ML-r2SCAN predicts that BaAlNiAsPd$_5$ (Amm2) has a states at Fermi level of 0.400 per eV per atom. ML-HSE06 gives the (112) Ca$_2$GdTaO$_6$ surface (I4/m) (from the bulk band edges) an electron affinity of 1.23 eV. ML-r2SCAN gives Sc$_8$NiGa$_2$ (C2/m) an elastic constant (C11) of 109 GPa. ML-r2SCAN+rVV10 predicts that Hf$_{0.57}$Na$_{0.26}$Ga$_{0.17}$O$_{1.52}$ glass (remark: a learned potential made the glass) has a mean coordination of the cations of 5.75.